Estimates, from a fitted model

# ML-estimated Debye temperature [K]; ML-estimated thermal conductivity [W m⁻¹ K⁻¹]
Co3O (space group Pm-3n) 393 13.5
Rb0.9Cs0.1MnBi 149 2.08
K5Sr2S6 246 1.32
Sr0.94LaBa0.06NiO4 395 3.19
Ba0.92Ni4Sb4.7Sn7.3 263 16.8
SbTe 172 1.05
LiAl0.63Zn0.37 470 52
MgPtGe 248 21.4
Cs3Ca4H11 298 2.90
Ba0.85Ir4As11.3Sb0.7 305 4.30
SrTl2Hg2 123 19.3
Nb2Ru3Sn2 359 7.1
Gd5In3Ga 198 4.17
TiSbRh 332 14.3
HfAlTl2 (space group Cmcm) 185 20.4
TbMgGeAu 265 16.0
CoPb3 137 9.0
Ti2Fe 432 19.7
Ge2MnAl 393 11.3
CdSb2 (space group I4122) 172 2.16
Rh2Co0.2Fe0.8 408 36.0
YPAu 278 2.47
NbPbS2 188 9.4
NbOSc 454 20.4
BaPt4Sb12 217 2.51
Nb0.62B2Mo0.38 815 68
LaCu0.4Te1.85O0.15 213 0.95
P5Pd2 409 9.5
SrNiAsF 281 3.82
CuI2 134 1.48
DyPdGe3 265 15.3
CeGe3Mo 264 3.21